Surrogate-model predictions

surrogate r2SCAN predicts that interstitial Ta atoms with charge +1 in GaN (wurtzite) has a kinetic barrier to long-range diffusion of 1.39 eV.
estimated r2SCAN gives interstitial Sb [+1] in Al2O3 (space group R-3c) (corundum) a migration barrier of 2.12 eV.
ML-r2SCAN predicts that the Pt interstitial, q = +2 in ZnO (wurtzite) has a migration enthalpy of 1.23 eV.
ML-estimated r2SCAN gives diffusing N interstitials [+1] in BeO (wurtzite) a diffusion barrier of 2.35 eV.
ML-predicted HSE06 predicts that the La_Zn–V_Zn complex, q = -1 in zinc-blende ZnS has an energy barrier for diffusion (excluding formation) of 1.9 eV.
surrogate HSE06 predicts that migration of interstitial nitrogen in SiC (space group F-43m) (3C, charge +3) has a kinetic barrier to long-range diffusion of 2.59 eV.
ML-r2SCAN gives the S_F-V_F pair [0] in YF3 (orthorhombic) a migration barrier of 1.67 eV.
estimated HSE06 gives Se atom at an interstitial site with charge -2 in HfSiO4 (zircon-type) a migration barrier of 0.53 eV.
ML-predicted r2SCAN predicts that the Mo interstitial in the +1 charge state in GeO2 (α-quartz) has an energy barrier for diffusion (excluding formation) of 0.77 eV.
ML-estimated r2SCAN predicts that O-site N with an adjacent O vacancy carrying total charge +3 in ZrO2 (space group P21/c) (monoclinic) has a migration barrier of 1.74 eV.
ML-estimated r2SCAN gives Sr_Ca–V_Ca pair carrying total charge -2 in fluorite CaF2 a migration energy of 2.34 eV.
surrogate HSE06 gives the interstitial W atom in charge state +2 in Ga2O3 (β-phase) a migration enthalpy of 1.2 eV.
surrogate r2SCAN predicts that Cu_Y–V_Y pair in the -4 charge state in bixbyite Y2O3 has a migration barrier of 2.11 eV.
ML-predicted r2SCAN gives the 0 state of interstitially diffusing Ar in HfZrO4 (ordered ferroelectric) a migration barrier of 1.52 eV.
estimated r2SCAN predicts that O-site C with an adjacent O vacancy [0] in Y3Al5O12 (space group Ia-3d) (garnet) has a migration enthalpy of 1.84 eV.
surrogate r2SCAN gives interstitial W atoms in the +4 charge state in CdTe (space group F-43m) (zinc-blende) a diffusion barrier of 1.35 eV.
ML-r2SCAN predicts that O hopping via vacancies in GaP (space group F-43m) (zinc-blende, on P's site, paired with a vacancy of P, charge -2) has a diffusion barrier of 2.85 eV.
ML-r2SCAN gives the Lu interstitial in the +1 charge state in C (space group Fd-3m) (diamond-cubic) a hopping barrier for long-range diffusion of 3.13 eV.
ML-r2SCAN gives interstitial selenium diffusion in Si (space group Fd-3m) (diamond-cubic, charge -2) a migration enthalpy of 1.09 eV.
ML-r2SCAN gives C-site Cr with an adjacent C vacancy in TaC (rock-salt) a rate-limiting migration barrier of 5.6 eV.
ML-r2SCAN gives the interstitial Mg atom in charge state +2 in litharge-type SnO an activation energy for migration of 0.64 eV.
ML-predicted r2SCAN predicts that B interstitial with charge +1 in In2O3 (space group Ia-3) (bixbyite) has a migration energy of 1.75 eV.
estimated HSE06 gives C substituting Al and migrating via a Al vacancy carrying total charge -2 in AlN (wurtzite) a migration barrier of 3.33 eV.
ML-predicted r2SCAN gives substitutional W on the Zn sublattice diffusing with a Zn vacancy carrying total charge -3 in zinc-blende ZnSe a hopping barrier for long-range diffusion of 1.78 eV.
ML-estimated r2SCAN gives N_Si + V_Si complex in NiSi (orthorhombic) a hopping barrier for long-range diffusion of 1.46 eV.
ML-r2SCAN gives the +3 state of mobile interstitial As in tetragonal SrTiO3 a rate-limiting migration barrier of 1.09 eV.
ML-estimated HSE06 predicts that Ta in interstitial configuration [+3] in La2O3 (hexagonal) has a migration energy of 1.79 eV.
ML-HSE06 gives P migration by the vacancy mechanism in HfO2 (space group P21/c) (monoclinic, on O's site, paired with a vacancy of O, charge +1) a kinetic barrier to long-range diffusion of 2.61 eV.
ML-predicted HSE06 gives interstitial Te diffusion in WS2 (space group P63/mmc) (bulk 2H, charge +2) a long-range migration barrier of 1.17 eV.
surrogate r2SCAN gives Mn interstitial [+1] in In0.5Ga0.5As, with In and Ga in alternate (001) planes (the real alloy is mostly random) a migration barrier of 0.45 eV.
ML-estimated r2SCAN predicts that Pd(Ir) diffusing via V(Ir) in Ir (space group Fm-3m) (fcc) has a long-range migration barrier of 2.39 eV.
ML-r2SCAN predicts that migration of interstitial Zn in TiO2 (space group I41/amd) (anatase, charge 0) has a migration barrier of 0.83 eV.